Estimated by a model fitted to DFT

cubic Sc<sub>4</sub>C<sub>3</sub>(110) grown on monoclinic InTaO<sub>4</sub>(110) by ML-estimated r2SCAN+rVV10 → work of separation 3.92 J/m²
R-3 Ba2BiSbO6(01-12) on I-42d AgGaSe2(101) by ML-estimated r2SCAN+rVV10 → work of separation 0.86 J/m²
Ca(001) coating on Hf-terminated SrHfO<sub>3</sub>(101) by ML-estimated r2SCAN+rVV10 (remark: this method failed a lab check: a work of adhesion's change between two substrates) → work of separation 1.15 J/m²
γ′-Cu<sub>3</sub>Al(100) grown on orthorhombic ScAlO<sub>3</sub>(110) by ML-estimated r2SCAN+rVV10 (remark: this method failed a lab check: work of separation) → work of separation 1.27 J/m²
cubic TbHg(100) grown on tetragonal Ba<sub>4</sub>Sb<sub>2</sub>O(001) by ML-estimated r2SCAN+rVV10 (remark: this method failed a lab check: work of separation) → work of separation 1.22 J/m²
hexagonal Hf<sub>5</sub>Ge<sub>3</sub>(0001) grown on fcc Cu(110) by ML-estimated r2SCAN+rVV10 → work of separation 3.71 J/m²
cubic LaZn(111) grown on tetragonal Ir<sub>3</sub>Si(101) by ML-estimated r2SCAN+rVV10 → work of separation 3.67 J/m²
hexagonal Ru<sub>2</sub>B<sub>3</sub>(10-11) grown on hexagonal AlB<sub>2</sub>(0001) by ML-estimated r2SCAN+rVV10 → work of separation 4.03 J/m²
cubic CrN(100) grown on cubic GeTe(100) by ML-estimated r2SCAN+rVV10 → work of separation 0.82 J/m²
cubic Fe(100) grown on cubic CsH(100) by ML-estimated r2SCAN+rVV10 (remark: this method failed a lab check: work of separation) → work of separation 0.75 J/m²
hexagonal Zr(0001) grown on hexagonal GaN(0001)B by ML-estimated r2SCAN+rVV10 (remark: this method failed a lab check: work of separation) → work of separation 4.17 J/m²
hexagonal La<sub>10</sub>Si<sub>8</sub>O<sub>3</sub>(10-10) grown on monoclinic ScTaO<sub>4</sub>(010) by ML-estimated r2SCAN+rVV10 (remark: this method failed a lab check: work of separation) → work of separation 1.02 J/m²
orthorhombic Pt<sub>3</sub>Ge<sub>2</sub>(100) grown on hexagonal Zr<sub>5</sub>Al<sub>3</sub>C(10-11) by ML-estimated r2SCAN+rVV10 → work of separation 4.21 J/m²
fcc Rh(100) grown on TaN(10-11) (P-62m) by ML-estimated r2SCAN+rVV10 → work of separation 4.39 J/m²
orthorhombic Mo<sub>2</sub>C(111) grown on orthorhombic Ni<sub>3</sub>B(001) by ML-estimated r2SCAN+rVV10 → work of separation 4.71 J/m²
Os(0001) on LaScO3(100) (orthorhombic perovskite structure) by ML-estimated r2SCAN+rVV10 (remark: this method failed a lab check: a work of adhesion's change between two substrates) → work of separation 1.65 J/m²
monoclinic Pt<sub>3</sub>Si(11-1) grown on SnSe(100) (Pnma) by ML-estimated r2SCAN+rVV10 (remark: this method failed a lab check: work of separation) → work of separation 1.29 J/m²
F-43m GaAs(100) on Pm-3m KZnF3(100) by ML-estimated r2SCAN+rVV10 → work of separation 0.9 J/m²
D03 LaMg<sub>3</sub>(110) grown on cubic SrPd<sub>2</sub>(110) by ML-estimated r2SCAN+rVV10 → work of separation 2.51 J/m²
Bi(0001) on Y-ended YB2(0001) (aluminium diboride structure) by ML-estimated r2SCAN+rVV10 (remark: this method has passed no lab check, and failed one on pairs that react) → work of separation 1.24 J/m²
Cmc21 Ag2GeS3(100) on R-3m ScAlCO(01-12) by ML-estimated r2SCAN+rVV10 → work of separation 0.8 J/m²
Fe(110) coating on MoO<sub>2</sub>(010) by ML-estimated r2SCAN+rVV10 (remark: this method has passed no lab check, and failed one on pairs that react) → work of separation 2.37 J/m²
cubic Nb<sub>3</sub>Ge(110) grown on cubic Fe(110) by ML-estimated r2SCAN+rVV10 → work of separation 4.44 J/m²
rutile RuO<sub>2</sub>(100) grown on tetragonal CrO<sub>2</sub>(110) by ML-estimated r2SCAN+rVV10 → work of separation 1.14 J/m²
bcc Mo(110) grown on scheelite-type SrZnF<sub>4</sub>(101) by ML-estimated r2SCAN+rVV10 (remark: this method failed a lab check: work of separation) → work of separation 1.29 J/m²
I-42d AgAlSe2(101) on I-42d CdSnP2(101) by ML-estimated r2SCAN+rVV10 → work of separation 0.84 J/m²
Fm-3m NiSi2(110) on R-3m PtCoO2(01-12) by ML-estimated r2SCAN+rVV10 → work of separation 2.22 J/m²
rhombohedral PdCoO<sub>2</sub>(01-12) grown on fcc Au(100) by ML-estimated r2SCAN+rVV10 → work of separation 1.61 J/m²
tetragonal PaAs<sub>2</sub>(001) grown on hexagonal TaSi<sub>2</sub>(10-10) by ML-estimated r2SCAN+rVV10 → work of separation 1.97 J/m²
Cmcm BaCu4S3(010) on P-3m1 HfSe2(0001) by ML-estimated r2SCAN+rVV10 → work of separation 0.52 J/m²
Fm-3m HgPo(100) on P-62m Pt2Ge(10-10) by ML-estimated r2SCAN+rVV10 → work of separation 1.71 J/m²
tetragonal BaSrTi<sub>2</sub>O<sub>6</sub>(110) [perovskite (100)] grown on tetragonal LaCuOS(001) by ML-estimated r2SCAN+rVV10 → work of separation 1.59 J/m²